| crystal | space group | system | theory | remark | result |
|---|---|---|---|---|---|
| amorphous Si85Mg15 oxynitride with 57% N | - | - | ML-r2SCAN with HSE06's shift | a learned potential made the glass; this method failed a lab check | predicted Tauc gap 5.04 eV |
| orthorhombic AlCaSr2O4F(1 1 1) surface | Fmmm | - | ML-DFT-r2SCAN | - | surface energy 1.06 J/m² |
| trigonal Y2La | P-3 | - | ML-DFT-PBEsol | - | formation energy 0.04 eV per atom |
| monoclinic LaAg5O4(0 0 1) surface | P21/c | from the bulk band edges | ML-DFT-HSE06 | - | ionization energy 5.79 eV |